Learned estimates of DFT results (not calculations)

At the ML-r2SCAN meta-GGA level, BiSbO2S in P-1 shows an average sound speed v_avg of 2.00 km s⁻¹. According to ML-r2SCAN+rVV10, P42/mnm MgF2(110) grown on P4/mmm TiAlN2(001) [rock salt (100)] has a shortest film–substrate distance of 1.94 Å. According to ML-r2SCAN+rVV10, RbNdSe2 in R-3m (remark: 4f levels left out) has an estimated min. direct gap of 2.81 eV. At the ML-r2SCAN meta-GGA level, LaZn2Si2 in P4/nmm shows an absorptance averaged over the solar spectrum in the opaque limit of 39.4 %. At the ML-r2SCAN meta-GGA level, Y2LaGa4 in Immm shows a reflectance at 633 nm of 47.2 %. At the ML-r2SCAN meta-GGA level, Sr2Mg3Ir2 in C2/m shows a lowest plasmon frequency of 8.7 eV. According to ML-r2SCAN+U, Ba3VO5 in I4/mcm has a conduction-band effective mass parallel to the ab plane of 6.0 m0. According to ML-r2SCAN+rVV10, BaCa3BiHN2 in P21 (T = 300 K) has a % of heat-carrying phonon scattering from 4ph processes of 8.7. At the ML-r2SCAN+rVV10 level, calcium bromide in R-3m (T = 300 K) shows a heat-capacity-weighted anharmonic linewidth (% of frequency) of 2.29. According to ML-r2SCAN meta-GGA, WCuSc2O4 in P-6m2 (at 300 K) has a κ_lat of 17.2 W/mK. At the ML-r2SCAN meta-GGA level, Mg2Pt3Sn in P4/mmm shows an E_form (SOC) of -0.67 eV per atom. According to ML-r2SCAN meta-GGA, CrSF in P4/nmm (T = 300 K) has a coherence contribution to lattice thermal conductivity in percent of 1.3.